A fitted model's guesses (not first-principles results)

At the ML-HSE06 with spin–orbit coupling level, Ge/In0.5Al0.25Ga0.25P on Ge(110) (remark: this method failed a lab check) shows a hole barrier from the first layer into the second of 1.16 eV.